A fitted model's guesses for materials that may not exist.

P63/mmc Li3P(0001) on F-43m CdSe(110), fit 2 | ML-r2SCAN+rVV10 with HSE06 band edges | valence-band edge of Li₃P above that of CdSe: 0.91 eV